Surrogate-model predictions

Calculations on the complex formed by an interstitial carbon atom and indium substituting for silicon (C_i–In_Si) in β-Si3N4 with estimated HSE06 yield a binding energy Eb (positive means attraction) for Fermi energy at mid-gap of 0.36 eV. Calculations on the complex formed by phosphorus substituting for hafnium and phosphorus substituting for hafnium (P_Hf–P_Hf) in o-HfO2 (Pca21, No. 29) with ML-predicted HSE06 (remark: shallow levels aren't counted) yield a (4-/6-) transition level above the valence band of 5.56 eV. With ML-predicted r2SCAN, we obtain for La_i diffusion in ZrSiO4 (I41/amd, No. 141) (zircon-type, 3+ charge state) a migration barrier of 1.27 eV. Calculations on the complex formed by an interstitial beryllium atom and niobium substituting for lanthanum (Be_i–Nb_La) in rhombohedral LaAlO3 (R-3c, No. 167) with ML-estimated HSE06 yield a binding energy Eb (positive means attraction) for Fermi energy at the conduction band edge of 1.39 eV. Calculations on Ba on Zn's site next to a vacancy of S in zinc-blende ZnS (F-43m) with ML-HSE06 yield a binding energy Eb (positive means attraction) for Fermi energy at the valence band edge of 1.26 eV. Calculations on Ge_i diffusion in GaAs (F-43m, No. 216) (zinc-blende, 1+ charge state) with ML-estimated HSE06 yield a migration barrier of 1 eV. Calculations on B at the Cu position neighboring Ca at the Cu position in cuprite (Cu2O) with ML-predicted HSE06 yield a binding energy Eb (positive means attraction) for neutral pair from neutral constituents of 0.59 eV. With surrogate HSE06, we obtain for the complex formed by a substitutional titanium dopant and a substitutional magnesium dopant (Ti_C–Mg_C) in C (Fd-3m, No. 227) a binding energy Eb (positive means attraction) for (Mg_C–Ti_C)[2+] formed from Mg_C[1+] + Ti_C[1+] of 4.37 eV. With ML-HSE06, we obtain for Mn migration by the interstitial mechanism in GeO2 (P3121) (α-quartz, charge +1) a migration barrier of 0.28 eV. With ML-estimated HSE06, we obtain for the complex formed by cadmium substituting for silicon and aluminum substituting for silicon (Cd_Si–Al_Si) in α-quartz SiO2 a binding energy Eb (positive means attraction) for Fermi energy at the valence band edge of 1.07 eV. With ML-estimated HSE06, we obtain for the complex formed by an interstitial nickel atom and sulfur substituting for oxygen (Ni_i–S_O) in tetragonal rutile SnO2 a binding energy Eb (positive means attraction) for (S_O–Ni_i)[2+] formed from S_O[0] + Ni_i[2+] of 0.39 eV. Calculations on the complex formed by an interstitial cobalt atom and calcium substituting for gallium (Co_i–Ca_Ga) in zinc-blende GaP (F-43m, No. 216) with ML-HSE06 yield a binding energy Eb (positive means attraction) for (Ca_Ga–Co_i)[1-] formed from Ca_Ga[1-] + Co_i[0] of 0.23 eV. Calculations on the complex formed by an interstitial nitrogen atom and an interstitial chromium atom (N_i–Cr_i) in Si-I with ML-estimated HSE06 yield a binding energy Eb (positive means attraction) for neutral pair from neutral constituents of 2.17 eV. Calculations on Li on Zn's site next to interstitial Fe in wurtzite ZnO (P63mc) with ML-predicted HSE06 (remark: shallow levels aren't counted) yield a (1+/0) donor level above the valence band of 2.03 eV. With ML-r2SCAN, we obtain for I_i diffusion in SiGe (F-43m, No. 216) (ordered zinc-blende, 1+ charge state) a migration barrier of 1.77 eV. With ML-estimated HSE06, we obtain for the complex formed by an interstitial iron atom and a substitutional bismuth dopant (Fe_i–Bi_Ge) in diamond-cubic Ge (Fd-3m, No. 227) (remark: shallow levels aren't counted) a (2+/1+) double donor level above the valence band of 0.18 eV. With ML-HSE06, we obtain for As on Al's site next to Hf on Al's site in alpha-Al2O3 (R-3c) (remark: shallow levels aren't counted) a (3+/1+) transition level above the valence band of 3.17 eV. Calculations on the complex formed by a silicon-on-nitrogen antisite and cadmium substituting for silicon (Si_N–Cd_Si) in sinoite (Si2N2O) with ML-predicted HSE06 (remark: shallow levels aren't counted) yield a (2+/1+) double donor level above the valence band of 1.75 eV. Calculations on the complex formed by interstitial nitrogen and an interstitial carbon atom (N_i–C_i) in 2H-AlN with ML-predicted HSE06 yield a binding energy Eb (positive means attraction) for (C_i–N_i)[3-] formed from C_i[2-] + N_i[1-] of 0.3 eV. With surrogate HSE06, we obtain for the complex formed by sulfur substituting for carbon and boron substituting for carbon (S_C–B_C) in 3C-SiC (F-43m, No. 216) a binding energy Eb (positive means attraction) for Fermi energy at mid-gap of 0.95 eV. With ML-HSE06, we obtain for the complex formed by interstitial nitrogen and yttrium substituting for gallium (N_i–Y_Ga) in α-GaN a binding energy Eb (positive means attraction) for (Y_Ga–N_i)[3+] formed from Y_Ga[0] + N_i[3+] of 0.23 eV. Calculations on the complex formed by an interstitial hydrogen atom and tellurium substituting for oxygen (H_i–Te_O) in beta-Ga2O3 with ML-predicted HSE06 yield a binding energy Eb (positive means attraction) for (Te_O–H_i)[5+] formed from Te_O[4+] + H_i[1+] of -0.9 eV. Calculations on the complex formed by tungsten substituting for boron and silicon substituting for boron (W_B–Si_B) in c-BN with surrogate HSE06 (remark: shallow levels aren't counted) yield a donor ionization energy (1+/0) of 1.61 eV. Calculations on aluminum-vacancy-assisted migration of aluminum-site sodium in Al (Fm-3m, No. 225) (fcc) with ML-r2SCAN yield a migration barrier of 1 eV.